# Surrogate-model predictions for real and hypothetical materials (not first-principles results)

Calculations on Pb(001) bonded to corundum-type In2O3(0001) with ML-r²SCAN+rVV10 (remark: this method failed a lab check) yield a wetting angle of 14 °.